ML-r2SCAN+rVV10 predicts that Hg2CdTe2S (Cmc21) has an estimated band-gap deformation potential dE_g/d ln V of -2.48 eV.

ML-r²SCAN predicts that Ca6Nd3Sb3W2O24 (Fddd) (remark: 4f levels left out) has an estimated band-gap deformation potential dE_g/d ln V of -1.38 eV.

ML-r²SCAN gives SrRhBO6 (P312) an estimated band-gap deformation potential dE_g/d ln V of 0.44 eV.

ML-r²SCAN gives Cu2HgFeSeS3 (Cm) an estimated band-gap deformation potential dE_g/d ln V of -0.26 eV.

ML-r²SCAN gives ordered LiMg0.5Cd0.5P (P-1) an estimated band-gap deformation potential dE_g/d ln V of -0.62 eV.

ML-r²SCAN gives La2Al4O9 (Pbam) an estimated band-gap deformation potential dE_g/d ln V of -1.80 eV.